Formula & Symmetry & Case & Theory & Remark & Result \\
\hline
Zn0.3125Cd0.6875Se/MgSe0.9375Te0.0625 on GaAs0.375Sb0.625(001) & - & - & ML-HSE06+SOC & this method failed a lab check & ΔEv (first layer relative to the second layer) 0.55 eV \\
Pt2Ir4Ag3Sc6Hf3 & #160 & - & ML-DFT-r2SCAN & - & ρ(300 K) 33.7 μΩ-cm \\
Al8CoZn3O16 & #115 & - & ML-DFT-r2SCAN & - & ion-clamped dielectric constant (r²SCAN) 3.36 \\
Ga4VTi2Hf & #63 & - & ML-DFT-r2SCAN & - & ρ(300 K) 57 μΩ-cm \\
AlNaFr2H6 & #1 & - & ML-DFT-r2SCAN & - & formation energy per atom -0.27 eV atom⁻¹ \\
Sc4Y2SiS5 & #12 & (10-1) facet & ML-DFT-r2SCAN & - & WF 2.82 eV \\
Pt2Co2Fe & #38 & - & ML-DFT-r2SCAN & - & unscreened plasma frequency 5.62 eV \\
InSbO3 & #12 & - & ML-DFT-r2SCAN & without LO-TO splitting & highest-frequency Γ mode without LO–TO splitting 704 1/cm \\
SnTi2Zn2O7 & #63 & at 300 K & ML-DFT-r2SCAN & - & isotopically pure lattice thermal conductivity 2.97 W/(m K) \\
TiP2S6(110) on an AgInO2(01-12) substrate & - & - & ML-r2SCAN+rVV10 with HSE06 band edges & - & ΔEv (film relative to the substrate) -0.50 eV \\
Mn3BaS4 & #40 & - & ML-DFT-r2SCAN & - & ion-clamped dielectric constant (r²SCAN) 5.66 \\
RhSi(110)/Cu2O(111) interface & - & - & ML-r2SCAN+rVV10 & this method failed a lab check & work of separation 2.14 J/m^2 \\
WGe2 on Ge(111) & - & - & ML-r2SCAN with HSE06 band edges & this method failed a lab check & ΦBn 0.66 eV \\
Ni(111) on LiGaO2(010) (β-NaFeO2 structure) & - & - & ML-r2SCAN+rVV10 & this method failed a lab check & work of separation 1.58 J/m^2 \\
RbZnH2Se2O6Cl & #156 & - & ML-DFT-r2SCAN & - & effective mass (holes) 4.6 m0 \\
Ti & #194 & dilute Mn impurity & ML-DFT-r2SCAN & - & solution energy relative to the elemental solute 0.12 eV \\